Calculated results with some random noise added

crystal & space group & case & functional & result \\
\hline
monoclinic HfO2 & P21/c & C_O-Ca_Hf complex & approximate HSE06 & 0/-1 ionization level above the VBM 3.97 eV \\
Hf0.5Zr0.5O2 in hafnia's polar orthorhombic form, with Hf and Zr in alternate (001) planes & - & substitutional Ta on the Hf site as a nearest neighbour of the Y_Zr substitutional defect & approximate HSE06 & transition level above valence band (0/-1) 4.73 eV \\
silicon & - & vacancy on the Si sublattice immediately neighbouring the In-on-Si substitution & approximate HSE06 & association energy for In_Si(-1) + v_Si(0) → In_Si–v_Si(-1) 1.56 eV \\
Ga2O3 & C2/m & bromine migration by the interstitial mechanism, β-phase, charge +1 & approximate r2SCAN & migration energy (along [0 1 0]) 0.26 eV \\